Approximate values from a learned model for materials that may not exist (not first-principles results)

| compound | space group | case | method | remark | result |
|---|---|---|---|---|---|
| glassy Ti$_{25}$Ta$_{8.3}$Y$_{4.5}$O$_{31.1}$N$_{31.1}$ | - | - | ML-r2SCAN+rVV10 | a learned potential made the glass | density 5.63 g/cm³ |
| InAlAs$_2$/amorphous Mg$_2$Pr$_2$O$_5$ interface | - | - | ML-r2SCAN with hybrid band edges | a learned potential made the glass; this method failed a lab check; 4f levels left out | electron barrier 1.65 eV |
| tetragonal PdSc$_2$Zr | P4/mmm | - | ML-r²SCAN | - | formation energy -0.41 eV/atom |
| trigonal BaK$_2$O$_2$ | P-3m1 | K self-interstitial ($\mathrm{K_{i}}$) | ML-HSE06 | further charges may be stable | transition level above valence band (+1/0) 3.75 eV |
| TiNi/CdTe(001) | - | - | ML-r²SCAN | - | interface energy 0.50 J/m² |
| amorphous SiO2/HfO2 with an oxide layer of 75% Li and 25% Ce | - | - | ML-r²SCAN | a learned potential made the glass; this method failed a lab check; the HfO2 is largely crystalline | threshold shift -0.840 V |
| orthorhombic Mg$_4$O$_3$S | Pmm2 | at 300 K | ML-r2SCAN+rVV10 | - | isotopically pure lattice thermal conductivity 19.3 W/(m K) |
| amorphous Al39Ta38Mg16Si7 oxide | - | - | ML-r²SCAN | a learned potential made the glass | predicted gap with tail states 3.88 eV |
| orthorhombic Ba$_3$Bi$_5$O$_{19}$Sm$_9$ | Pbam | Ba_Bi + Bi_Ba antisite pair, charge: 0 | ML-r2SCAN+rVV10 | - | energy to exchange two nearby atoms 2.77 eV |
| amorphous ZrO$_2$ covered by Al$_3$Cr | - | - | ML-r²SCAN | a learned potential made the glass | unrelaxed work of separation 1.85 J/m² |
| orthorhombic MgO$_5$Sn$_2$ | Cmcm | (010)-oriented surface | ML-r²SCAN | - | surface energy 1.14 J/m2 |
| monoclinic CdCu$_2$GeS$_3$Se | Cm | Zn at an interstitial site ($\mathrm{Zn_{i}}$) | an ML model of the study of a defect (r2SCAN+rVV10, against HSE06's band edges) | further charges may be stable | defect's formation energy in mid-gap, under the growth that favours it 2.70 eV |
| amorphous SiO$_2$/HfO$_2$ interface modified by an oxide layer of 75 at.% Y and 25 at.% B on a cation basis | - | - | ML-r²SCAN | a learned potential made the glass; this method failed a lab check; the HfO2 is largely crystalline | threshold shift -0.312 V |
| amorphous SiO2/HfO2 with an oxide layer of 50% Be and 50% Sn | - | - | ML-r²SCAN | a learned potential made the glass; this method failed a lab check; the HfO2 is largely crystalline | threshold shift 0.024 V |
| rhombohedral AgCoSe$_2$ | R3m | - | ML-r²SCAN | - | electronic permittivity by r2SCAN 17.3 |
| tetragonal CoCrNiO$_4$ | P4$_1$ | - | ML-r2SCAN+U and HSE06 | - | static dielectric constant 9.3 |